# Surrogate-model predictions for possibly hypothetical materials

formula, symmetry, system, method, result
Cs1 H4 Li1 N2, P6222, -, ML-r2SCAN, "isotope-pure κ_ph at T = 300 K, averaged over directions (BTE, r2SCAN) 1.7 W/m·K"
LaO(OH), Pmn21, at 300 K, ML-r2SCAN, lattice thermal conductivity κ_pure of isotopically pure material 5 W/m·K